| formula | method | remark | modulus of elasticity [GPa] |
|---|---|---|---|
| glassy zinc aluminum silicon oxide (Al/(Zn+Al+Si) = 0.34, Si/(Zn+Al+Si) = 0.2) | ML-r²SCAN+rVV10 | a learned potential made the glass | 99 |
| glassy silicon aluminum niobium tantalum oxide (Al/(Si+Al+Nb+Ta) = 0.32, Nb/(Si+Al+Nb+Ta) = 0.13, Ta/(Si+Al+Nb+Ta) = 0.09) | ML-r²SCAN+rVV10 | a learned potential made the glass | 76 |
| glassy Sn-Te-Hf-O (cation ratio Sn:Te:Hf = 41:37:22) | ML-r²SCAN+rVV10 | a learned potential made the glass | 86 |
| glassy N-Cr-Si (40 at.% Cr and 19 at.% Si, balance N, density 2.415 g/cm³) | ML-r²SCAN+rVV10 | a learned potential made the glass | 184 |
| glassy S-Se-Ge-Te (21 at.% Se, 12 at.% Ge and 12 at.% Te, balance S) | ML-r²SCAN+rVV10 | a learned potential made the glass | 12.8 |
| amorphous Si44P26Al21Mg9 oxide | ML-r²SCAN+rVV10 | a learned potential made the glass | 67 |
| glassy Ge-Se-As (37 at.% Se and 10 at.% As, balance Ge) | ML-r²SCAN+rVV10 | a learned potential made the glass | 39.2 |
| glassy phosphorus silicon oxide (Si/(P+Si) = 0.48) | ML-r²SCAN+rVV10 | a learned potential made the glass | 57 |
| amorphous Fe38P38Hf24 | ML-r2SCAN | a learned potential made the glass; the modulus is about 15% above a fully relaxed glass's | 147 |
| glassy Ge-Te-S-Se (37 at.% Te, 20 at.% S and 6 at.% Se, balance Ge) | ML-r²SCAN+rVV10 | a learned potential made the glass | 22.6 |
| glassy silicon boron magnesium oxide (B/(Si+B+Mg) = 0.24, Mg/(Si+B+Mg) = 0.18) | ML-r²SCAN+rVV10 | a learned potential made the glass | 61 |
| glassy S-Sb-Ge (28 at.% Sb and 25 at.% Ge, balance S) | ML-r²SCAN+rVV10 | a learned potential made the glass | 26.6 |
| glassy indium tungsten zinc oxide (W/(In+W+Zn) = 0.2, Zn/(In+W+Zn) = 0.06) | ML-r²SCAN+rVV10 | a learned potential made the glass | 91 |
| glassy silicon yttrium oxide (Y/(Si+Y) = 0.46) | ML-r²SCAN+rVV10 | a learned potential made the glass | 91 |
| glassy HfAlSiON (33 at.% Hf, 1.8 at.% Al, 1.8 at.% Si, 44.9 at.% O and 18.4 at.% N) | ML-r²SCAN+rVV10 | a learned potential made the glass | 160 |
| glassy Sr-Se-In (34 at.% Se and 31 at.% In, balance Sr) | ML-r²SCAN+rVV10 | a learned potential made the glass | 36.4 |
| glassy niobium hafnium tantalum oxide (Hf/(Nb+Hf+Ta) = 0.45, Ta/(Nb+Hf+Ta) = 0.09) | ML-r²SCAN+rVV10 | a learned potential made the glass | 100 |
| glassy SiPON (34 at.% Si, 2.6 at.% P, 41.2 at.% O and 22.2 at.% N) | ML-r²SCAN+rVV10 | a learned potential made the glass | 124 |
| amorphous Y48Zr35La17 oxynitride with 14% N | ML-r²SCAN+rVV10 | a learned potential made the glass | 110 |
| amorphous Sb40Sn32Ga28 oxide | ML-r²SCAN+rVV10 | a learned potential made the glass | 112 |
| amorphous W69N25B6 | ML-r2SCAN | a learned potential made the glass; the modulus is about 15% above a fully relaxed glass's | 241 |
| glassy Sb-Se-S (44 at.% Se and 9 at.% S, balance Sb) | ML-r²SCAN+rVV10 | a learned potential made the glass | 20.4 |
| melt-quenched amorphous Ca-Ti-Ta (21 at.% Ti and 14 at.% Ta, balance Ca) | ML-r2SCAN | a learned potential made the glass; the modulus is about 15% above a fully relaxed glass's | 23.4 |
| glassy zirconium lutetium oxide (Lu/(Zr+Lu) = 0.44) | ML-r²SCAN+rVV10 | a learned potential made the glass | 131 |